Task: estimate the ML-r2SCAN result for AlAu₂MgSr (I-4m2).
Answer: unscreened plasma energy of free electrons 5.6 eV

Task: estimate the ML-r2SCAN result for Lu9Si8Ge4Pd21 (C2/m).
Answer: cohesive energy 5.2 eV/atom

Task: estimate the ML-r2SCAN result for RhAuSb2 (R-3m).
Answer: formation energy with spin-orbit coupling -0.2 eV/atom

Q: What does ML-r2SCAN give for Lu₄P₃C₄ (P-1)?
A: The interband ε2 (1.25 eV) is 8.

Q: What does ML-r2SCAN give for YSiMg₂ (Cmcm)?
A: The cohesive energy with spin-orbit coupling is 3.4 eV/atom.

Q: What does ML-r2SCAN give for InAl₃La₄Se₄S₂₄ (P2₁) (T/K = 300)?
A: The frequency below which heat is carried (90%) is 89 cm-1.

Task: estimate the ML-r2SCAN result for Fe4ClAs2 (Cmcm).
Answer: interband ε2 (1.25 eV) 23

Task: estimate the ML-HSE06 result for ZnSn₂Se₃O₁₂ (C2/m).
Answer: volume 15 Å³/atom

Q: What does ML-r2SCAN give for DySi2C2 (P4/mbm)?
A: The absorption of a small sphere in water (400 to 700 nm) is 19 μm²/μm³.

Task: estimate the ML-HSE06 result for ScLaO₂S (P4mm).
Answer: predicted least direct gap with spin-orbit coupling 4.6 eV

Q: What does ML-r²SCAN+rVV10 give for SnHgBaS₄ (Ama2)?
A: The predicted least direct gap is 2.4 eV.

Q: What does ML-r2SCAN give for a neutral Nb vacancy defect in Co₂NbB (P2₁/c) (under niobium-rich conditions)?
A: The change of net moment is 0.8 μB.

Task: estimate the ML-r2SCAN result for In₆Ba₃TeO₁₅ (P2₁/c).
Answer: electron polaron mass 0.5 m_e

Q: What does ML-r²SCAN+rVV10 give for SrPtTe (P63/mmc)?
A: The highest plasma frequency is 1.4 eV.

Q: What does ML-r2SCAN give for Al₇Fe₅Ca (R-3m)?
A: The mean sound speed is 4.7 km/s.

Q: What does ML-r²SCANh, of the electrons alone, at long wavelengths give for Ga₄CdSrO₈ (P-31m)?
A: The birefringence is 0.02.

Q: What does ML-r2SCAN give for Ni₄ScCa (F-43m)?
A: The size of the spin polarisation at Fermi level is 33 %.

Task: estimate the ML-r²SCAN+rVV10 result for Cs5PbBrCl6 (C2/c).
Answer: distance to the next valence band 0.08 eV

Task: estimate the ML-r2SCAN result for NdSc7Hf8N16 (R-3m).
Answer: interband ε2 (1 eV) 2.6

Task: estimate the ML-r2SCAN result for PdY₄Ge₈ (Pmm2).
Answer: interband ε2 (1.25 eV) 25

Task: estimate the ML-r2SCAN result for HfLa₂CaO₆ (R3).
Answer: vibrational free energy (1000 K) -273 meV/atom

Task: estimate the ML-r²SCAN+rVV10 result for In₆PtSr (P-6m2).
Answer: elastic constant (C12) 44 GPa

Q: What does ML-r2SCAN give for glassy Fe₇₀N₂₃Ir₇ (remark: a learned potential made the glass)?
A: The mean coordination is 11.

Q: What does ML-r2SCAN give for Mn₂IrMg₈ (C2/m)?
A: The colour CIELAB (L*) is 84.

Q: What does ML-r²SCAN+rVV10 give for Zn5In4Se9S2 (Cm)?
A: The universal anisotropy index is 0.7.

Q: What does ML-r2SCAN give for ScInO₃ (P2/m) (T/K = 300)?
A: The heat capacity weighted anharmonic linewidth percent of frequency is 1.6.

Task: estimate the ML-r2SCAN result for Mg3Zr2 (R-3m).
Answer: interband ε2 (1.25 eV) 53

Q: What does ML-r2SCAN give for Cu₂LaSb₂(110) (I4/mmm)?
A: The tensile surface stress averaged over directions is 1.6 N/m.

Q: What does ML-r2SCAN give for In₂V₇AgSb₂ (I4/mmm)?
A: The states at the Fermi level is 0.57 per eV per atom.

Q: What does ML-r²SCAN+rVV10 give for CuNbCs₂GeS₈ (Fddd)?
A: The universal anisotropy index is 1.9.

Q: What does ML-r2SCAN give for Cu₁₁AuLa (C2/m)?
A: The plasmonic quality −ε1/ε2 at 633 nm is 0.7.

Q: What does ML-r2SCAN give for Mo₉Sn₃V₃Ta₂ (C2/m)?
A: The cohesive energy is 5.4 eV/atom.